## TiMo2N4 (space group Pnnm)
ML-r²SCAN results
predicted bandgap energy: 0.0 eV

## C18H12ClN2O2Rh (space group No. 2), evaluated at temperature T = 300 K
ML-r2SCAN+rVV10 results
isotopically pure lattice thermal conductivity: 1.8 W/m-K

## YMnAsO6 (space group No. 149)
ML-HSE results
optical dielectric constant: 4.4

## junction between AlAsP (P fraction 0.6875) and Al0.3125Ga0.6875As0.875P0.125 (substrate: AlAs(001))
ML-HSE06 + SOC results
remark: this method failed a lab check
ΔEv (AlAs0.3125P0.6875 relative to Al0.3125Ga0.6875As0.875P0.125): -0.6 eV

## BaCuSF (space group P4/nmm), (100) surface, from the bulk band edges
ML-HSE results
ionization potential: 3.8 eV

## junction between AlGaAs (Al fraction 0.6875) and ZnMgS (Zn fraction 0.125) (substrate: Cd0.0625Mg0.9375Se(110))
ML-HSE06 + SOC results
remark: this method failed a lab check
ΔEv (Al0.6875Ga0.3125As relative to Zn0.125Mg0.875S): 2.1 eV

## Sr3Ca6ScSb3P4 (space group Pnma)
ML-r2SCAN+rVV10 results
hole mass: 0.9 m_0

## ordered RuI1.5Br1.5 (010) (space group No. 6)
ML-r²SCAN results
E_surf: 0.1 J/m²

## Zr (space group No. 229), single cobalt impurity atom
ML-r²SCAN results
dissolution energy from the elemental solute: 0.6 eV

## InP/In0.6875Al0.3125As0.75Sb0.25 on GaSb(001)
ML-HSE06 + SOC results
remark: this method failed a lab check
ΔEv (InP relative to In0.6875Al0.3125As0.75Sb0.25): -0.3 eV

## Zr3Ga7Fe2Cu3Te9S10 (space group No. 2), Rh at the Ga position
ML-r2SCAN with HSE06 band edges results
remark: further charges may be stable
acceptor ionization energy (0/−1): 0.7 eV

## CsK2V3Cl6O6 (space group No. 62)
ML-r2SCAN+rVV10 results
enthalpy of formation: -2.2 eV per atom

## In2Zn(SnO4)2·6H2O (011) (space group No. 14), from the bulk band edges
ML-HSE results
ionization potential: 7.9 eV

## ScMnNb3O9 (space group No. 65)
ML-r²SCAN results
remark: without LO-TO splitting
highest-frequency Γ mode without LO–TO splitting: 772 cm^-1

## Na8Sb8TeO7 (110) (space group No. 1)
ML-r²SCAN results
ionization potential: 4.2 eV

## tetragonal Ba2OTe(001)/sillenite Bi12GeO20(100) interface
ML-r2SCAN+rVV10 with HSE06 band edges results
ΔEv (Ba2OTe relative to Bi12GeO20): 1.5 eV

## FrRaBiTeO6 (space group P42/mmc)
ML-r²SCAN results
shear modulus μ: 65 GPa

## KLaN2H2 (space group C2/m)
ML-r²SCAN results
predicted bandgap energy: 2.3 eV

## junction between KTa0.75Nb0.25O3 and SrSnO3 (substrate: LSAT(001))
an ML model of a dielectric-dependent hybrid + SOC results
remark: this method failed a lab check
ΔEc (SrSnO3 relative to KTa0.75Nb0.25O3): 0.8 eV

## amorphous SiO2/HfO2 with a mixed-oxide dipole layer (75% Dy, 25% Ag)
ML-r²SCAN results
remark: a learned potential made the glass; this method failed a lab check; the HfO2 is largely crystalline
ΔVth: -0.69 V

## non-crystalline S0.48Se0.23As0.2Ga0.09
an ML model of a learned potential results
density (d): 3.3 g/cm^3

## GeBi2S4 (space group No. 160), N interstitial, in the growth regime where the defect forms most readily
ML-r2SCAN+rVV10 with HSE06 band edges results
remark: further charges may be stable
defect formation energy with EF halfway between the VBM and CBM: 2.4 eV

## CsNdTe2 (space group Fd-3m), temperature: 300
ML-r2SCAN+rVV10 results
Tr(κL)/3 of the isotopically pure material at room temperature (BTE, r2SCAN functional): 1.7 W/m-K

## Al3ReO (001) (space group No. 63)
ML-r²SCAN results
electron work function: 4.2 eV